Machine-learning estimates, not calculations

At the ML-estimated r2SCAN+rVV10 level, R-3 La4Ti3O12(0001) on R-3m Ba3As2O8(0001) shows a work of separation per unit area of 1.36 J/m^2.
At the ML-estimated r2SCAN+rVV10 level, Zr(0001) on Ta3N5(110) (pseudobrookite structure) (remark: this method failed its lab check) shows an interface separation energy of 3.75 J/m^2.
According to ML-estimated r2SCAN+rVV10, a Pa(101) [I4/mmm]/Nb2B3(010) [Cmcm] stack has a work of separation per unit area of 4.42 J/m^2.
According to ML-estimated r2SCAN+rVV10, an Os(10-11) [P63/mmc]/Na3P(0001) [P63/mmc] stack (remark: this method failed a lab check: work of separation) has a work of separation per unit area of 1.87 J/m^2.